Rough figures, taken from calculations and perturbed at random.

As for C incorporated on the Al sublattice paired with N incorporated on the O sublattice in sapphire (aluminum oxide) (remark: C_Al–N_O(+4) has rearranged away from the named sites), the trap depth E<sub>c</sub> − E<sub>t</sub> (+4/0) with approximate hybrid DFT (HSE06) comes out at 6.42 eV.
If approximate r²SCAN+rVV10 with HSE06 band edges is used for Mo0.25W0.75S2 on WS2, the resulting conduction band step from WS<sub>2</sub> to Mo<sub>0.25</sub>W<sub>0.75</sub>S<sub>2</sub> is about 0.6 eV.
For the trap depth E<sub>c</sub> − E<sub>t</sub> (0/-1) of C incorporated on the O sublattice paired with Y incorporated on the Zr sublattice in monoclinic zirconium dioxide, approximate hybrid DFT (HSE06) yields 1.90 eV.
Going by approximate dielectric-dependent hybrid+SOC, the conduction band step from β-Al<sub>1.25</sub>In<sub>0.5</sub>Ga<sub>0.25</sub>O<sub>3</sub> to β-Ga<sub>2</sub>O<sub>3</sub> for the β-Al<sub>1.25</sub>In<sub>0.5</sub>Ga<sub>0.25</sub>O<sub>3</sub>/β-Ga<sub>2</sub>O<sub>3</sub> heterojunction on a (010) β-Al<sub>0.5</sub>In<sub>0.25</sub>Ga<sub>1.25</sub>O<sub>3</sub> substrate should be about -0.50 eV.
Applied to crystalline AlMo on amorphous ZrO2 with 4.5 O/nm² between them (remark: a learned potential made the glass; doubtful), approximate r²SCAN with HSE06 band edges gives the p-type Schottky barrier height as about 4.02 eV.
For reference, the approximate r²SCAN+rVV10 with HSE06 band edges conduction band step from GaSb to HfO<sub>2</sub> for the cubic HfO<sub>2</sub>(110)/cubic GaSb(110) heterojunction is about 0.88 eV.
Q: What is the approximate DFT (r2SCAN) E(d = 3.53 Å) − E(nearest pair) for q = -1 (lowest found) for F incorporated on the O sublattice paired with Mg incorporated on the Si sublattice in quartz (silica) (P3<sub>2</sub>21, no. 154)? A: 2.17 eV.
